## ordered Ga0.25Al0.75N [Pmn21], Cr(Ga) defect
ML-r²SCAN with HSE06 band edges results
remark: further charges may be stable
transition level below conduction band (+1/0): 2.47 eV

## ordered Zr1.5Ti1.5Bi4O12 [Pnma], V(Zr) defect
ML-r²SCAN with HSE06 band edges results
remark: further charges may be stable
transition level below conduction band (+1/0): 2.81 eV

## SrSiO3 [P-1], O(i) defect
ML-HSE06 results
remark: further charges may be stable
transition level below conduction band (+1/0): 5.47 eV

## ordered CaSe0.2S0.8 [C2/m], Ir(Se) defect
ML-HSE06 results
remark: further charges may be stable
transition level below conduction band (+1/0): 2.48 eV